Estimated by a model fitted to DFT

cubic NdB6(111) covered by cubic LaS(100) was studied in estimated r²SCAN+rVV10, where its ideal work of separation equals 1.17 J/m^2.